Machine-learning estimates, not calculations

| formula | method | remark | interfacial work of separation [J/m^2] |
|---|---|---|---|
| Im-3m Ra(110) on P42/mnm TaO2(110) | estimated r2SCAN+rVV10 | - | 1.3 |
| Pm-3m Ni3Si (110)/R-3m PdCoO2 (01-12) interface | estimated r2SCAN+rVV10 | - | 2.8 |
| Im-3m Nb (100)/I4/mmm Gd2BiO2 (001) interface | estimated r2SCAN+rVV10 | - | 3.2 |
| P-3m1 SrMg2Bi2 (0001)/I4/mmm KAgO (101) interface | estimated r2SCAN+rVV10 | - | 0.67 |
| Pnma PtGe(001) on Fd-3m Co3O4(100) | estimated r2SCAN+rVV10 | this method failed a lab check: work of separation | 2.46 |
| P-31c Ti6O (0001)/F-43m InAs (110) interface | estimated r2SCAN+rVV10 | this method failed a lab check: work of separation | 2.49 |
| Pmmn Cu3Al (001)/Fddd RuAl2 (101) interface | estimated r2SCAN+rVV10 | this method failed a lab check: work of separation | 3.44 |
| P63mc CdSe (11-20)/P2/c GdTaO4 (010) interface | estimated r2SCAN+rVV10 | - | 0.59 |
| P6/mmm TaB2 (10-11)/Pnma FeB (110) interface | estimated r2SCAN+rVV10 | - | 3.54 |
| Cmcm YSi (010)/P63/mmc Ti2AlN (10-10) interface | estimated r2SCAN+rVV10 | - | 1.27 |
| Pm-3m LiTl (110)/Fm-3m Rh (110) interface | estimated r2SCAN+rVV10 | - | 3.13 |
| Pm-3m MgPd (110)/Fm-3m RbI (110) interface | estimated r2SCAN+rVV10 | this method failed a lab check: work of separation | 0.39 |
| Pnma Sb2Se3 (100)/Pnnm InS (100) interface | estimated r2SCAN+rVV10 | - | 0.25 |
| I41md TaP (101)/R-3m Y2C (0001) interface | estimated r2SCAN+rVV10 | - | 3.76 |
| P213 PtAl (100)/Fm-3m CaO (100) interface | estimated r2SCAN+rVV10 | this method failed a lab check: work of separation | 1.6 |
| F-43m ThNiSn (110)/P212121 BeO2H2 (001) interface | estimated r2SCAN+rVV10 | - | 0.76 |
| F-43m TiNiSn (100)/Ima2 Sr2In2O5 (100) interface | estimated r2SCAN+rVV10 | - | 3.66 |
| P63/mmc Ti (10-10)/Fd-3m HfW2 (111) interface | estimated r2SCAN+rVV10 | - | 5.61 |
| Pm-3m NbO (100)/P63/mcm Zr5Ge3 (10-10) interface | estimated r2SCAN+rVV10 | - | 3.44 |
| P-6m2 ZrTe (10-11)/Pnma GeSe (100) interface | estimated r2SCAN+rVV10 | this method failed a lab check: work of separation | 1.48 |
| P63/mmc BaNiO3 (10-10)/I41/amd ScPO4 (110) interface | estimated r2SCAN+rVV10 | - | 0.51 |
| I41/amd MoB (001)/P63/mmc ZrNi3 (10-10) interface | estimated r2SCAN+rVV10 | - | 5.07 |
| V (110) in contact with Li2O (110) (antifluorite structure) | estimated r2SCAN+rVV10 | this method failed a lab check: a work of adhesion's change between two substrates | 1.59 |
| Fdd2 PtF4 (100)/P41212 SiO2 (101) interface | estimated r2SCAN+rVV10 | - | 2.37 |
| Pm-3m CoGa (110)/Pm-3m HfIr3 (100) interface | estimated r2SCAN+rVV10 | - | 4.62 |
| Pmmn Cu3Sn (021)/Fm-3m Cu (111) interface | estimated r2SCAN+rVV10 | - | 2.77 |
| Sn (100) in contact with HfSi2 (101) (C49 structure) | estimated r2SCAN+rVV10 | this method has passed no lab check, and failed one on pairs that react | 1.53 |
| Ti (0001) in contact with SiO2 (110) (rutile structure) | estimated r2SCAN+rVV10 | this method failed a lab check: a work of adhesion's change between two substrates | 2.5 |
| R-3 CaSnO3 (0001)/R-3m Ba2PCl (0001) interface | estimated r2SCAN+rVV10 | - | 0.21 |
| P63/mmc NbSe2 (0001)/Pm-3m ScRh3 (111) interface | estimated r2SCAN+rVV10 | - | 2.07 |
| P63/mmc Hf(0001) on P63/mmc Pt2Si3(0001) | estimated r2SCAN+rVV10 | - | 3.89 |
| Pnma ZrGe (110)/Pm-3m CsPbCl3 (100) interface | estimated r2SCAN+rVV10 | this method failed a lab check: work of separation | 0.83 |